Machine-learning estimates for possibly hypothetical materials.

## Pd₂Sc₇Se₂ in No. 44, (011) slab
ML-r2SCAN results
γ_surf: 1.08 J/m2